Machine-learning estimates, not calculations

Calculations on a single K interstitial next to a single Cd atom replacing Hf in monoclinic HfO2 (space group P21/c) with estimated HSE06 yield a charge-conserving binding energy for Cd_Hf(0) + K_i(+1) → Cd_Hf–K_i(+1) of 0.54 eV. With estimated HSE06, we obtain for a complex of S on the N site and Ti at a Si site in β-Si3N4 a defect-pair binding energy for S_N(+1) + Ti_Si(0) → S_N–Ti_Si(+1) of 0.27 eV.